Sm12H11NO3S2 (space group P21/c, No. 14) by ML-r2SCAN+rVV10 → cell volume per atom 15.3 Å3/atom
BeSi2Sb (space group P21, No. 4) by ML-r²SCAN → cell volume per atom 20.8 Å3/atom
Hf2ReAu (space group Fm-3m) by ML-r²SCAN → cell volume per atom 18.0 Å3/atom
Mg2Au3O8 (space group C2/m, No. 12) by ML-r²SCAN → cell volume per atom 12.1 Å3/atom
LiNi3AlO5 (space group Cm) by ML-r2SCAN+U → cell volume per atom 8.67 Å3/atom
Sr2NiF6 (space group P42/ncm, No. 138) by ML-r2SCAN+U+rVV10 → cell volume per atom 14.0 Å3/atom
Ni3(PO4)2 (space group R-3m, No. 166) by ML-r2SCANh → cell volume per atom 9.81 Å3/atom
Li3Sr2YbBiSb2 (space group Amm2, No. 38) by ML-r2SCAN+rVV10 → cell volume per atom 26.9 Å3/atom
AgZnBe2InTe5 (space group P1, No. 1) by ML-r2SCAN+rVV10 → cell volume per atom 27.6 Å3/atom
Ac3In5O12 (space group Ia-3d, No. 230) by ML-r²SCAN → cell volume per atom 15.7 Å3/atom
NbNiGe3 (space group Cmcm, No. 63) by ML-PBEsol → cell volume per atom 15.2 Å3/atom
Ba2Co2Ga2B (space group C2/m) by ML-r²SCAN → cell volume per atom 22.9 Å3/atom
Mg3NbTc2N5 (space group P2/c, No. 13) by ML-r²SCAN → cell volume per atom 10.3 Å3/atom
GdZrO2N (space group F23, No. 196) by ML-r²SCAN → cell volume per atom 13.8 Å3/atom
olivine MgFeSiO4 by ML-r2SCAN+U → cell volume per atom 10.7 Å3/atom
La3AuAl3Be2 (space group P-62m) by ML-r²SCAN → cell volume per atom 22.1 Å3/atom
Sr3Ca2BiAlSn5O18 (space group P21/m, No. 11) by ML-HSEsol → cell volume per atom 12.5 Å3/atom
Zr10Ga3SiB (space group P3, No. 143) by ML-r²SCAN → cell volume per atom 19.9 Å3/atom
ScNiGe2Bi2Sb (space group Cmc21, No. 36) by ML-r²SCAN → cell volume per atom 23.2 Å3/atom
Rb2GeTe4 (space group Pnma, No. 62) by ML-r2SCAN+rVV10 → cell volume per atom 37.5 Å3/atom
Cu2ZnBaO4 (space group C2/m) by ML-HSE06 → cell volume per atom 13.7 Å3/atom
CoAu5 (space group C2/m, No. 12) by ML-r²SCAN → cell volume per atom 16.6 Å3/atom
Ni2Se3 (space group P-3m1, No. 164) by ML-r²SCAN → cell volume per atom 18.0 Å3/atom
CsFe2Cl7 (space group Cm, No. 8) by ML-r2SCAN+U → cell volume per atom 31.2 Å3/atom
Zr10Sc6RuO18 (space group P-1) by ML-r²SCAN → cell volume per atom 12.9 Å3/atom
MgCu2Ir2Pd (space group P-43m, No. 215) by ML-r²SCAN → cell volume per atom 13.9 Å3/atom
La2MgSnN4 (space group P3121, No. 152) by ML-r2SCAN+rVV10 → cell volume per atom 16.1 Å3/atom
RbPbCdBr5 (space group C2/c, No. 15) by ML-r2SCAN+rVV10 → cell volume per atom 37.6 Å3/atom
Cu2PtO5 (space group C2/c, No. 15) by ML-r2SCAN+U → cell volume per atom 10.3 Å3/atom
PdInGa (space group Pnma) by ML-r²SCAN → cell volume per atom 18.5 Å3/atom
TiMgLa (space group P3m1, No. 156) by ML-r²SCAN → cell volume per atom 26.4 Å3/atom
CaCd2S3 (space group Cc, No. 9) by ML-rev-vdW-DF2 → cell volume per atom 26.9 Å3/atom